Surrogate-model predictions

crystal & method & remark & work of separation [J/m²] \\
\hline
barium indate (100)/molybdenum trioxide (100) stack & ML-predicted r²SCAN+rVV10 & - & 0.45 \\
HfRu(100)/cobalt aluminide (110) stack & ML-predicted r²SCAN+rVV10 & - & 4.37 \\
Ti4O5(001)/hexagonal cadmium sulfide (10-10) stack & ML-predicted r²SCAN+rVV10 & this method failed a lab check: work of separation & 0.99 \\
actinium dihydride (110)/rhombohedral lanthanum aluminate (11-20) stack & ML-predicted r²SCAN+rVV10 & this method failed a lab check: work of separation & 1.16 \\
Cmcm HfGe2(010) on I4/mmm TaNi2(110) & ML-predicted r²SCAN+rVV10 & - & 3.86 \\
AuSn(10-10)/strontium orthotitanate (110) stack & ML-predicted r²SCAN+rVV10 & this method failed a lab check: work of separation & 0.6 \\
germanium selenide (100)/platinum dioxide (100) stack & ML-predicted r²SCAN+rVV10 & - & 1.79 \\
titanium nitride (100)/SrMg(111) stack & ML-predicted r²SCAN+rVV10 & - & 1.27 \\